ML-RPBE predicts that the (10-10) hexagonal CrPd7B16 surface in P-6m2, no. 187 has an adsorption energy of C by RPBE of 2.5 eV.
ML-DFT-r2SCAN gives the (001) tetragonal CoSn surface in P4/nmm, no. 129 an adsorption energy of COOH by r2SCAN of -0.3 eV.
ML-RPBE gives the (100) tetragonal CuFe3Si surface in P4mm, no. 99 an adsorption energy of N by RPBE of -0.7 eV.
ML-DFT-r2SCAN predicts that the (123) orthorhombic GdPtPd2 surface in Immm, no. 71 has an adsorption energy of S by r2SCAN of -2.1 eV.
an ML model of the study of adsorption in HSE06 (starting from r²SCAN+rVV10's structures) gives the (111) cubic Pb2GeS4 surface in Fd-3m, no. 227 an adsorption energy of S by HSE06 of 0.5 eV.
an ML model of the study of adsorption in HSE06+D4 (starting from r²SCAN's structures) predicts that the (331) cubic Sr6Ge2O9Te surface in Fm-3m, no. 225 has an adsorption energy of S by HSE06+D4 of -1.7 eV.
an ML model of the study of adsorption in HSE06+D4 (starting from r²SCAN's structures) predicts that the (10-11) surface of Hf5Hg3 in P63/mcm has an adsorption energy of O by HSE06+D4 of -3.5 eV.
ML-RPBE predicts that the (201) surface of FeCo6Al5 in P4/mmm has an adsorption energy of C by RPBE of 1.6 eV.